Estimates from a network trained on simulations for materials that may not exist (not first-principles results).

ML-r2SCAN run on YRh5As3 (space group Cmcm) finished: color coordinate L* = 77.7
ML-r2SCAN run on BiIrO4 (space group C2/c) finished: color coordinate L* = 53.9